Estimated by a model fitted to DFT

[ML-HSE06 hybrid DFT] tetragonal SrTiO3 (I4/mcm), F on O's site next to Hf on Sr's site: binding energy (isolated defects minus complex) for Fermi level at the host's own trapped hole's level = -0.08 eV
[estimated HSE06 hybrid DFT] monoclinic HfO2, copper–scandium defect pair (CuHf–ScHf) (remark: shallow levels aren't counted): (1+/0) donor level above the valence band = 0.53 eV
[ML-predicted HSE06 hybrid DFT] wurtzite GaN, carbon interstitial complexed with the vanadium interstitial: binding energy (isolated defects minus complex) for Fermi level at the conduction band minimum = 2.2 eV
[ML-predicted HSE06 hybrid DFT] cubic diamond (C), scandium–hydrogen defect pair (Sc_C–H_i) (remark: shallow levels aren't counted): (0/1−) acceptor level above the valence band = 4.6 eV